ML estimates for materials that may not exist (not simulated directly).

[ML-HSE06 + SOC] junction between ZnxCd1−xSe (x = 0.875) and Ge, (001) orientation, at the in-plane lattice constant of GaAs (remark: this method failed a lab check): conduction-band edge of Ge above that of Zn0.875Cd0.125Se = 0.02 eV
[ML-HSE06 + SOC] junction between InAs1−xPx (x = 0.9375) and In0.1875Al0.8125As0.375Sb0.625, (001) orientation, at the in-plane lattice constant of InP (remark: this method failed a lab check): conduction-band edge of In0.1875Al0.8125As0.375Sb0.625 above that of InAs0.0625P0.9375 = 0.67 eV
[ML-HSE06 + SOC] Al0.9375Ga0.0625As0.6875P0.3125/AlAs on GaAs(001) (remark: this method failed a lab check): conduction-band edge of AlAs above that of Al0.9375Ga0.0625As0.6875P0.3125 = 0.11 eV
[ML-HSE06 + SOC] Al0.375Ga0.625As/GaP on GaAs(001) (remark: this method failed a lab check): conduction-band edge of GaP above that of Al0.375Ga0.625As = -0.29 eV
[ML-HSE06 + SOC] junction between AlxGa1−xAs (x = 0.0625) and In0.125Al0.75Ga0.125As, (001) orientation, at the in-plane lattice constant of AlP (remark: this method failed a lab check): conduction-band edge of In0.125Al0.75Ga0.125As above that of Al0.0625Ga0.9375As = -0.34 eV
[ML-HSE06 + SOC] junction between Al0.3125Ga0.6875As0.75P0.25 and In0.5Al0.3125Ga0.1875As0.8125P0.1875, (001) orientation, at the in-plane lattice constant of GaAs (remark: this method failed a lab check): conduction-band edge of In0.5Al0.3125Ga0.1875As0.8125P0.1875 above that of Al0.3125Ga0.6875As0.75P0.25 = -0.33 eV
[ML-HSE06 + SOC] CdSe/Zn0.1875Cd0.8125S0.6875Se0.3125 on CdSe0.875Te0.125(001) (remark: this method failed a lab check): conduction-band edge of Zn0.1875Cd0.8125S0.6875Se0.3125 above that of CdSe = 0.17 eV
[ML-HSE06 + SOC] GaAs0.0625P0.9375/InP on AlAs0.0625P0.9375(110) (remark: this method failed a lab check): conduction-band edge of InP above that of GaAs0.0625P0.9375 = -0.64 eV
[ML-HSE06 + SOC] junction between Si1−xGex (x = 0.875) and HgxMg1−xS (x = 0.3125), (110) orientation, at the in-plane lattice constant of GaAs (remark: this method failed a lab check): conduction-band edge of Hg0.3125Mg0.6875S above that of Si0.125Ge0.875 = -0.29 eV
[ML-HSE06 + SOC] junction between AlxGa1−xAs (x = 0.9375) and AlxGa1−xAs (x = 0.8125), (001) orientation, at the in-plane lattice constant of GaAs (remark: this method failed a lab check): conduction-band edge of Al0.8125Ga0.1875As above that of Al0.9375Ga0.0625As = 0.07 eV
[ML-HSE06 + SOC] junction between In0.0625Al0.5Ga0.4375As0.875P0.125 and AlAs1−xSbx (x = 0.625), (110) orientation, at the in-plane lattice constant of GaSb (remark: this method failed a lab check): conduction-band edge of AlAs0.375Sb0.625 above that of In0.0625Al0.5Ga0.4375As0.875P0.125 = 0.81 eV
[ML-HSE06 + SOC] junction between InxGa1−xP (x = 0.75) and Al0.5Ga0.5As0.6875P0.3125, (001) orientation, at the in-plane lattice constant of GaP (remark: this method failed a lab check): conduction-band edge of Al0.5Ga0.5As0.6875P0.3125 above that of In0.75Ga0.25P = 0.10 eV
[ML-HSE06 + SOC] Si0.21875Ge0.78125/Si on InP(110) (remark: this method failed a lab check): conduction-band edge of Si above that of Si0.21875Ge0.78125 = -0.16 eV
[ML-HSE06 + SOC] junction between In0.75Al0.25As0.1875P0.8125 and In0.875Ga0.125As0.125P0.875, (001) orientation, at the in-plane lattice constant of InP (remark: this method failed a lab check): conduction-band edge of In0.875Ga0.125As0.125P0.875 above that of In0.75Al0.25As0.1875P0.8125 = -0.29 eV
[ML-HSE06 + SOC] junction between AlxGa1−xAs (x = 0.625) and Cd0.3125Mg0.6875S0.875Te0.125, (001) orientation, at the in-plane lattice constant of GaAs (remark: this method failed a lab check): conduction-band edge of Cd0.3125Mg0.6875S0.875Te0.125 above that of Al0.625Ga0.375As = -0.40 eV
[ML-HSE06 + SOC] junction between InxGa1−xP (x = 0.5625) and AlAs, (001) orientation, at the in-plane lattice constant of InP (remark: this method failed a lab check): conduction-band edge of AlAs above that of In0.5625Ga0.4375P = 0.16 eV